Estimated by a model fitted to DFT

diamond cubic Si (space group Fd-3m), Se on Si's site next to interstitial Li; ML-estimated hybrid DFT (HSE06) (remark: shallow levels aren't counted); transition level ε(0/+) measured from the VBM: 1.09 eV
ordered Hf<sub>0.5</sub>Zr<sub>0.5</sub>O<sub>2</sub> (space group #7), zirconium-on-hafnium antisite adjacent to tantalum incorporated on the hafnium sublattice, ordered alloy phase; surrogate hybrid DFT (HSE06); binding energy for neutral pair from neutral constituents (energy cost of separating the pair): 0.05 eV
cuprite Cu<sub>2</sub>O, diffusion of interstitial phosphorus, q=-1; estimated hybrid DFT (HSE06); migration barrier: 0.93 eV
monoclinic HfO2 (space group P21/c), C on Hf's site next to K on Hf's site; surrogate hybrid DFT (HSE06) (remark: shallow levels aren't counted); transition level ε(0/+) measured down from the CBM: 4.71 eV
fluorite-type NiSi<sub>2</sub>, diffusion of silicon-site platinum via silicon vacancies; surrogate DFT (r2SCAN); migration barrier: 1.97 eV
wurtzite AlN (space group P63mc), Se on N's site next to interstitial Cr; surrogate hybrid DFT (HSE06); binding energy for neutral pair from neutral constituents (energy cost of separating the pair): 1.01 eV
zinc-blende GaP, diffusion of gallium-site nickel via gallium vacancies, q=-2; surrogate DFT (r2SCAN); migration barrier: 2.23 eV
monoclinic ZrO<sub>2</sub>, interstitial hydrogen adjacent to sodium incorporated on the zirconium sublattice; ML-estimated hybrid DFT (HSE06); binding energy for Na<sub>Zr</sub><sup>-</sup> + H<sub>i</sub><sup>+</sup> ⇌ (Na<sub>Zr</sub>-H<sub>i</sub>)<sup>0</sup> (energy cost of separating the pair): 0.78 eV
hexagonal GaN, potassium incorporated on the gallium sublattice adjacent to arsenic incorporated on the gallium sublattice; ML-hybrid DFT (HSE06); binding energy for E<sub>F</sub> at the CBM (energy cost of separating the pair): 0.75 eV
ordered zinc-blende Si<sub>0.5</sub>Ge<sub>0.5</sub>, diffusion of interstitial tin, q=+1; ML-estimated DFT (r2SCAN); migration barrier: 1.37 eV
zinc-blende GaAs (space group F-43m), Ti on Ga's site next to interstitial C; ML-hybrid DFT (HSE06) (remark: shallow levels aren't counted); transition level ε(0/+) measured from the VBM: 0.53 eV
InGaZnO<sub>4</sub> (space group #10), phosphorus incorporated on the oxygen sublattice adjacent to iron incorporated on the gallium sublattice, ordered alloy phase; ML-predicted hybrid DFT (HSE06); binding energy for Fe<sub>Ga</sub><sup>0</sup> + P<sub>O</sub><sup>0</sup> ⇌ (Fe<sub>Ga</sub>-P<sub>O</sub>)<sup>0</sup> (energy cost of separating the pair): 0.59 eV
cubic Sc<sub>2</sub>O<sub>3</sub> (space group #206), vacant scandium site adjacent to tellurium incorporated on the oxygen sublattice; surrogate hybrid DFT (HSE06) (remark: shallow levels aren't counted); transition level ε(+/2+) measured from the VBM: 1.54 eV
diamond-cubic C, diffusion of carbon-site cadmium via carbon vacancies, q=0; ML-hybrid DFT (HSE06); migration barrier: 9.95 eV
diamond-cubic Ge (space group #227), interstitial copper adjacent to a chlorine substitutional; surrogate hybrid DFT (HSE06) (remark: shallow levels aren't counted); transition level ε(+/2+) measured from the VBM: 0.32 eV
wurtzite ZnO, diffusion of interstitial iron, q=0; ML-estimated DFT (r2SCAN); migration barrier: 0.65 eV
beta-Ga2O3 (space group C2/m), C on Ga's site next to Mo on Ga's site; ML-estimated hybrid DFT (HSE06); binding energy for C<sub>Ga</sub><sup>+</sup> + Mo<sub>Ga</sub><sup>+</sup> ⇌ (C<sub>Ga</sub>-Mo<sub>Ga</sub>)<sup>2+</sup> (energy cost of separating the pair): 0.19 eV
sinoite (Si<sub>2</sub>N<sub>2</sub>O), vacant nitrogen site adjacent to gallium incorporated on the silicon sublattice; estimated hybrid DFT (HSE06); binding energy for Ga<sub>Si</sub><sup>-</sup> + Va<sub>N</sub><sup>0</sup> ⇌ (Ga<sub>Si</sub>-Va<sub>N</sub>)<sup>-</sup> (energy cost of separating the pair): 0.93 eV
low quartz (SiO<sub>2</sub>), zirconium incorporated on the silicon sublattice adjacent to zinc incorporated on the silicon sublattice; ML-estimated hybrid DFT (HSE06); binding energy for Zn<sub>Si</sub><sup>-</sup> + Zr<sub>Si</sub><sup>0</sup> ⇌ (Zn<sub>Si</sub>-Zr<sub>Si</sub>)<sup>-</sup> (energy cost of separating the pair): 0.4 eV
cubic BAs (space group #216), interstitial copper adjacent to phosphorus incorporated on the boron sublattice; estimated hybrid DFT (HSE06); binding energy for P<sub>B</sub><sup>2+</sup> + Cu<sub>i</sub><sup>+</sup> ⇌ (P<sub>B</sub>-Cu<sub>i</sub>)<sup>3+</sup> (energy cost of separating the pair): -0.9 eV
hexagonal La<sub>2</sub>O<sub>3</sub>, vacant oxygen site adjacent to selenium incorporated on the oxygen sublattice; surrogate hybrid DFT (HSE06) (remark: shallow levels aren't counted); transition level ε(4+/6+) measured from the VBM: 0.62 eV
tetragonal SrTiO<sub>3</sub>, interstitial cobalt adjacent to zinc incorporated on the strontium sublattice; ML-estimated hybrid DFT (HSE06); binding energy for Zn<sub>Sr</sub><sup>0</sup> + Co<sub>i</sub><sup>2+</sup> ⇌ (Zn<sub>Sr</sub>-Co<sub>i</sub>)<sup>2+</sup> (energy cost of separating the pair): 0.72 eV
In2O3 (space group Ia-3), As migration by the interstitial mechanism, bixbyite, charge -1; estimated hybrid DFT (HSE06); migration barrier: 1.44 eV
anatase TiO<sub>2</sub> (space group #141), calcium incorporated on the titanium sublattice adjacent to calcium incorporated on the titanium sublattice; ML-hybrid DFT (HSE06); binding energy for neutral pair from neutral constituents (energy cost of separating the pair): 0.57 eV